Rough figures, taken from calculations and perturbed at random

1. α-Al2O3 (R-3c), one Y atom in place of a host Al atom in the first coordination shell of a single C atom replacing O: approximate HSE06 (remark: C_O–Y_Al(+4) may not be converged; the host may rearrange around C_O–Y_Al(+4); C_O(+4) may not be converged) fixed-charge binding energy for C_O(+4) + Y_Al(0) → C_O–Y_Al(+4) 1.12 eV
2. rutile SnO2 (P42/mnm), Al on the Sn site next to In replacing a Sn atom: approximate HSE06 binding energy with pair and constituents neutral 1.01 eV
3. alpha-quartz SiO2, H interstitial directly beside the O_i defect: approximate HSE06 equilibrium binding energy at mid-gap 3.04 eV
4. 2H-WSe2 (P63/mmc), P on Se's site next to P on Se's site: approximate HSE06 (remark: P_Se–P_Se(0) has its parts in two layers) binding energy (positive if they attract) (between neutral defects) 0.36 eV
5. wurtzite GaN, complex of a Sc atom occupying a Ga site and a Be interstitial: approximate HSE06 charge-neutral pair binding energy 0.5 eV
6. monoclinic HfO2, Lu_Hf-Li_i pair: approximate HSE06 pair binding energy for a Fermi level at mid-gap 0.26 eV
7. Hf0.5Zr0.5O2 in hafnia's polar orthorhombic form, with Hf and Zr in alternate (001) planes, carbon at an oxygen site next to gallium in place of one hafnium atom: approximate HSE06 (remark: the host may rearrange around C_O(+4)) binding energy (positive if they attract) (C_O(+4) + Ga_Hf(-1) → C_O–Ga_Hf(+3)) 2.35 eV
8. wurtzite AlN (P63mc), O on N's site next to Zr on Al's site: approximate HSE06 energy lowering upon pairing, O_N(+1) + Zr_Al(-1) → O_N–Zr_Al(0) 0.92 eV
9. bixbyite In2O3, extra, interstitial O atom beside a Si atom occupying an In site: approximate HSE06 pair binding energy at total charge -1 1.96 eV
10. 4H-SiC (P63mc), vacancy left by a missing Si atom as a nearest neighbour of one B atom in place of a host Si atom: approximate HSE06 (remark: B_Si–v_Si can rearrange into a lower defect; v_Si can rearrange into a lower defect) binding energy (positive if they attract) (B_Si(-1) + v_Si(-1) → B_Si–v_Si(-2)) -0.26 eV
11. beta-Si3N4, Al_Si-C_Si pair: approximate HSE06 fixed-charge binding energy for Al_Si(-1) + C_Si(-2) → Al_Si–C_Si(-3) -0.78 eV
12. bulk 2H-MoS2, vacancy of S next to interstitial H: approximate HSE06 binding energy of the complex formed via v_S(0) + H_i(+1) → v_S–H_i(+1) 1.27 eV
13. InGaZnO4 (P2/m), Zn at a Ga site beside a Ga_Zn substitution, an ordered alloy: approximate HSE06 binding energy (positive if they attract) (Ga_Zn(+1) + Zn_Ga(0) → Ga_Zn–Zn_Ga(+1)) 0.09 eV
14. baddeleyite (ZrO2), Nb at a site normally held by Zr and Si substituting for Zr on neighbouring sites: approximate HSE06 (remark: some electrons of Si_Zr(-2) may be the host's own) fixed-charge binding energy for Nb_Zr(-1) + Si_Zr(-2) → Nb_Zr–Si_Zr(-3) -0.47 eV
15. β-Ga2O3, Be on Ga's site next to Si on Ga's site: approximate HSE06 neutral complex dissociation energy 3.72 eV
16. diamond-cubic Ge, P substituting for Ge directly beside P at a site normally held by Ge: approximate HSE06 binding energy at E_F = the conduction band's bottom 0.14 eV